Machine-learning estimates, not calculations

Within estimated r²SCAN+rVV10, the tetragonal Mo₂B(001)/CsCl-type YbIn(110) interface is found to have a work of separation W_sep of 3.1 J m⁻².

the cubic HoTl(100)/perovskite GdGaO₃(001) interface was studied in estimated r²SCAN+rVV10 (remark: this method failed a lab check: work of separation), where its work of separation W_sep equals 2.6 J m⁻².

P6/mmm NdGa2(10-11) on Pnma LaInO3(100) was studied in estimated r²SCAN+rVV10 (remark: this method failed a lab check: work of separation), where its work of separation W_sep equals 1.9 J m⁻².

Within estimated r²SCAN+rVV10, the tetragonal ZnGeP₂(110)/rhombohedral RbHoO₂(10-14) interface is found to have a work of separation W_sep of 0.6 J m⁻².